Calculated results with some random noise added

approximate HSE06 predicts that the B_Si-La_Hf pair in hafnon, HfSiO4 (remark: the host may rearrange around B_Si–La_Hf(+1)) has a binding energy (attraction positive) for B_Si(+1) + La_Hf(0) → B_Si–La_Hf(+1) of 1.1 eV.
approximate HSE06 gives an Al_Zr substitution next to a missing O atom in HfZrO4 in Pc (an ordered alloy) a reaction energy gain for Al_Zr(-1) + v_O(0) → Al_Zr–v_O(-1) of 0.4 eV.
approximate r2SCAN meta-GGA predicts that interstitial vanadium diffusion in ordered crystalline IGZO in P2/m (net charge +4, unpaired electrons: 1) (remark: In r2SCAN a form with the displaced host atom further from the guest, or the host further rearranged, lies up to 0.4 eV below the lowest compact form) has a migration barrier along [0 1 0] of 1.4 eV.
approximate HSE06 gives the Zn-on-Sn substitution next to F at a site normally held by O in rutile SnO2 in P42/mnm a binding energy (positive if they attract) (Fermi level at the conduction band's bottom) of 1.42 eV.
approximate HSE06 predicts that Cl on Se's site in 2H-WSe2 in P63/mmc has a transition level above valence band (+1/0) of 1.29 eV.
approximate HSE06 predicts that C occupying one O site next to W occupying one Hf site in monoclinic HfO2 (remark: the host may rearrange around C_O–W_Hf(+8); C_O–W_Hf(+8) may not be converged; C_O–W_Hf can rearrange into a lower defect; the host may rearrange around C_O(+6); C_O(+6) may not be converged) has a reaction energy gain for C_O(+6) + W_Hf(+2) → C_O–W_Hf(+8) of -2.71 eV.
approximate HSE06 predicts that a complex of copper substituting for zinc and a V_Zn vacancy in wurtzite ZnO has a +1/0 ionization level above the VBM of 0.56 eV.
approximate HSE06 gives S in place of one O atom in β-Ga2O3 in C2/m a transition level above valence band (+2/0) of 1.52 eV.
approximate HSE predicts that a substitutional Ge impurity at the Si site next to a substitutional vanadium impurity at the Si site in 4H-silicon carbide has a trap level E_t − E_v (0/-) of 2.18 eV.
approximate HSE06 gives the P-on-N substitution directly beside one C atom in place of a host N atom in wurtzite GaN a position of the +3/+1 level above the VBM of 0.58 eV.
approximate HSE06 gives the P_Si-V_Zr pair in zircon, ZrSiO4 (remark: the host may rearrange around P_Si–v_Zr(+1); P_Si–v_Zr can rearrange into a lower defect; the host may rearrange around v_Zr(0)) a binding energy (positive if they attract) (P_Si(+1) + v_Zr(0) → P_Si–v_Zr(+1)) of 0.83 eV.
approximate HSE06 predicts that a complex of beryllium substituting for aluminum and substitutional silicon on the aluminum sublattice in wurtzite AlN has a binding energy at E_F = mid-gap of 0.79 eV.
approximate HSE06 predicts that a complex of a F atom occupying an O site and Ti replacing a Zr atom in monoclinic ZrO2 has a neutral-state association energy of 1.86 eV.
approximate HSE06 gives interstitially diffusing C in the +4 charge state in GeO2 (α-quartz) (remark: r2SCAN's barrier changed by +0.40 eV from the smaller supercell to the larger, so it may not be converged in the cell's size; In r2SCAN a form with the displaced host atom further from the guest, or the host further rearranged, lies up to 0.3 eV below the lowest compact form) a migration enthalpy (in all three dimensions) of 1.81 eV.
approximate HSE06 gives the first-neighbour pair formed by the Ga-on-Si substitution and In occupying one Si site in diamond cubic Si a binding energy for Ga_Si(-1) + In_Si(0) + h⁺ → Ga_Si–In_Si(0) of 1.18 eV.
approximate HSE06 gives C on O's site next to P on Si's site in α-quartz SiO2 (remark: C_O–P_Si(-1) is lower with its parts further apart; C_O–P_Si(-3) has rearranged away from the named sites; the host may rearrange around C_O–P_Si(-3); C_O–P_Si(-3) may not be converged; at or just beyond a band edge in HSE06) a transition level above valence band (-1/-3) of 7.83 eV.
approximate HSE06 gives the nearest-neighbour pair of Hf occupying one Al site and a single Zr atom replacing Al in α-Al2O3 a +2/+1 thermodynamic level (from VBM) of 5.23 eV.
approximate HSE06 predicts that a complex of Si at a N site and substitutional Ti on the Si sublattice in β-Si3N4 has a charge transition level (+3/+2) below the conduction band minimum of 3.65 eV.
approximate r2SCAN predicts that W migration by the interstitial mechanism in MoS2 in P63/mmc (bulk 2H, charge 0, unpaired electrons: 2) (remark: r2SCAN's barrier changed by +0.12 eV from the smaller supercell to the larger, so it may not be converged in the cell's size; In r2SCAN a form with the displaced host atom further from the guest, or the host further rearranged, lies up to 0.1 eV below the lowest compact form) has a migration barrier (within the (0 0 1) plane) of 0.91 eV.
approximate HSE06 predicts that Mo on In's site next to Si on In's site in bixbyite In2O3 has an energy of the +3/+2 transition below the conduction band bottom of -0.08 eV.
approximate HSE06 predicts that B substituting for Si and one Al atom in place of a host Si atom on neighbouring sites in orthorhombic Si2N2O has a Fermi-level-dependent binding energy at the valence band's top of 0.44 eV.
approximate r2SCAN gives Pt migration by the vacancy mechanism in Mo in Im-3m (bcc, on Mo's site, paired with a vacancy of Mo) a long-range migration barrier (in all three dimensions) of 1.99 eV.
approximate r2SCAN gives vacancy-mediated Pt diffusion in Ru in P63/mmc (hcp, on Ru's site, paired with a vacancy of Ru) a migration barrier (within the (0 0 1) plane) of 2.85 eV.
approximate HSE06 predicts that Zn substituting for Ga with a vacant P site as its nearest neighbour in zinc-blende GaP (remark: v_P can rearrange into a lower defect) has a pair binding energy for a Fermi level at the valence band's top of 1.23 eV.